Ca₃Mg₂₁CrMo₇N₃₂ (space group P1̄) | ML-r²SCAN | predicted Eg (direct) 1.73 eV
Tl₂ZnS₂ (space group I4/mmm) | ML-HSE06 | predicted Eg (direct) 1.55 eV
VO(CO₃)(OCu) (space group P2₁) | ML-HSE06 | predicted Eg (direct) 2.13 eV
WMo₂Te₂Se₄ (space group P3m1) | ML-r2SCAN+rVV10 | predicted Eg (direct) 0.65 eV